{"compound": "PtK2Te2(0 1 0) surface", "space_group": "Immm, no. 71", "method": "ML-r2SCAN+rVV10", "height of occupied surface states above the valence-band maximum (VBM) [eV]": 0.65}
{"compound": "VScIr2O6(1 1 0) surface", "space_group": "C2/c, no. 15", "method": "ML-r2SCAN+U", "height of occupied surface states above the valence-band maximum (VBM) [eV]": 0.191}
{"compound": "TaTiLaO6(1 1 0) surface", "space_group": "Pna21, no. 33", "method": "ML-r2SCAN meta-GGA", "height of occupied surface states above the valence-band maximum (VBM) [eV]": 0.315}
{"compound": "BiLaO2I2(0 0 1) surface", "space_group": "P4mm, no. 99", "method": "ML-r2SCAN meta-GGA", "height of occupied surface states above the valence-band maximum (VBM) [eV]": 0.179}
{"compound": "GaSiO2N(1 0 -1) surface", "space_group": "C2/m, no. 12", "method": "ML-r2SCAN meta-GGA", "height of occupied surface states above the valence-band maximum (VBM) [eV]": 0.318}
{"compound": "MnZnB2O5(1 1 -1) surface", "space_group": "P21/c, no. 14", "method": "ML-r2SCAN+U", "height of occupied surface states above the valence-band maximum (VBM) [eV]": 0.315}
{"compound": "Zn3Si2GeO10(1 1 0) surface", "space_group": "I-4, no. 82", "method": "ML-r2SCAN meta-GGA", "height of occupied surface states above the valence-band maximum (VBM) [eV]": 0.60}
{"compound": "CaGeAs2(1 1 0) surface", "space_group": "I-42d, no. 122", "method": "ML-r2SCAN meta-GGA", "height of occupied surface states above the valence-band maximum (VBM) [eV]": 0.140}
{"compound": "MnMg3O4(0 0 1) surface", "space_group": "P1, no. 1", "method": "ML-r2SCAN+U", "height of occupied surface states above the valence-band maximum (VBM) [eV]": 0.176}
{"compound": "CrV2MnY2O12(0 1 0) surface", "space_group": "C2/m, no. 12", "method": "ML-r2SCAN+U", "height of occupied surface states above the valence-band maximum (VBM) [eV]": 0.232}
{"compound": "zirconia(1 1 0) surface", "space_group": "Pbcn, no. 60", "method": "ML-r2SCAN meta-GGA", "height of occupied surface states above the valence-band maximum (VBM) [eV]": 0.367}
{"compound": "MgAg2GeSe4(1 0 1) surface", "space_group": "I-42m, no. 121", "method": "ML-r2SCAN meta-GGA", "height of occupied surface states above the valence-band maximum (VBM) [eV]": 0.164}